Estimates, from a fitted model

# ML-estimated bandgap [eV]; ML-estimated thermal conductivity [W/(m K)]; ML-estimated static dielectric constant; ML-estimated incompressibility [GPa]
MnH2SeO4 is 4.02 1.66 7.7 40
Y2Ni0.9Co0.1MnO6 is 1.61 2.92 17 180
Zn2W3S8 is 1.31 5.3 11 80
GaCuSe0.1S1.9 is 2.39 4.34 9 90
TaCu3S3.6Se0.4 is 2.69 2.78 6.5 46
Cu1.92Ag0.08HgSnS4 is 0.93 1.67 14 67
Hg0.1HBr0.9 is 4.51 0.78 5.9 7.5
Sn2SbS1.38Se0.62I3 is 1.56 0.461 35 21
SrSn0.6HgGe0.4S4 (Ama2) is 2.78 0.63 13 39
YPTeSe3 is 1.55 1.45 11 28
Tb0.995Dy0.005AsO4 is 5.57 8.7 9 140
AgGa0.57In0.43Te2 is 1.14 1.21 11 38
BeZnSn2As1.2P2.8 is 1.47 4.59 13 72
CsGeS3 is 2.93 1.02 7.4 13
Ca2.76Sr0.24Sb2 is 1.35 1.55 18 38
PrSr2TlCu2O7 is 1.44 2.31 23 100